{"compound": "tetragonal Hf2O5S2Y2", "space_group": "I4/mmm", "method": "ML-r2SCAN", "total (electronic + ionic) dielectric constant": 14.3}
{"compound": "rhombohedral B4Ge3HgP4S6", "space_group": "R3m", "method": "ML-r2SCAN and r2SCAN+rVV10", "total (electronic + ionic) dielectric constant": 9.7}
{"compound": "pyrochlore O7Pr2Sn2", "method": "ML-r2SCAN", "total (electronic + ionic) dielectric constant": 16.2}
{"compound": "tetragonal AlO4V", "space_group": "I4_1/amd", "method": "ML-r2SCAN", "total (electronic + ionic) dielectric constant": 13.1}
{"compound": "tetragonal CuHfO6W", "space_group": "P4_2nm", "method": "ML-r2SCAN+U and HSE06", "total (electronic + ionic) dielectric constant": 34.5}
{"compound": "trigonal AlBrHgSe", "space_group": "P3m1", "method": "ML-r2SCAN and r2SCAN+rVV10", "total (electronic + ionic) dielectric constant": 8.2}
{"compound": "monoclinic K4MoO9SSc", "space_group": "C2/m", "method": "ML-PBEsol+U", "total (electronic + ionic) dielectric constant": 15.8}
{"compound": "monoclinic La2MnO5", "space_group": "P2_1/c", "method": "ML-r2SCAN+U", "total (electronic + ionic) dielectric constant": 22.4}